Machine-learning estimates, not calculations

Q: What does ML-predicted HSE06 give for Ca-site Be neighboring F-site C in fluorite calcium fluoride (remark: shallow levels aren't counted)?
A: The ε(−1/−2) − E_v is 6.67 eV.